# Values estimated by a neural network for real and hypothetical materials

FeCr(BO<sub>3</sub>)<sub>2</sub> [R-3, No. 148] / ML-r2SCAN+U / zero-point energy: 104 meV atom⁻¹
HfZrO6 [Pm] / ML-r2SCAN+rVV10 and r2SCAN / maximum longitudinal piezoelectric strain coefficient: 4.2 pC/N
VPd<sub>6</sub>Sb [P4/mmm, No. 123] / ML-r2SCAN / localized surface plasmon resonance quality factor −ε<sub>1</sub>/ε<sub>2</sub> at 633 nm: 0.14
RbInFe<sub>2</sub>Cl<sub>8</sub> [C2/m, No. 12] / ML-r2SCAN+U+rVV10 / largest sphere-integrated spin magnetic moment: 3.76 μB
SrIr<sub>2</sub>Zn<sub>2</sub> [I4/mmm, No. 139] / ML-r2SCAN / B/G: 3.12
Y<sub>15</sub>Hg<sub>9</sub>O [P6<sub>3</sub>mc, No. 186] / ML-r2SCAN / elastic modulus (E): 82 GPa
Y<sub>2</sub>Si [Pnma, No. 62] / ML-r2SCAN / smallest principal value of unscreened ħω_p: 1.41 eV
Sr<sub>2</sub>Co<sub>3</sub>PdBi<sub>4</sub> [P-4m2, No. 115] / ML-r2SCAN+rVV10 / unscreened Drude plasma energy: 3.06 eV